Estimated by a model fitted to DFT

Calculations on the Nb_In-S_O pair in bixbyite In2O3 with ML-HSE06 yield a binding energy (positive if they attract) (Fermi level at mid-gap) of -0.55 eV.
With ML-estimated HSE06, we obtain for S on C's site next to interstitial Cu in 4H-SiC a binding energy of the 0 complex of 1.17 eV.
Calculations on F on N's site next to La on Ga's site in hexagonal GaN with ML-HSE06 yield a neutral-state association energy of 1.1 eV.
Calculations on the N_O-V_Hf complex in monoclinic HfO2 with surrogate HSE06 yield a defect-pair binding energy for N_O(-1) + v_Hf(-1) → N_O–v_Hf(-2) of 2.39 eV.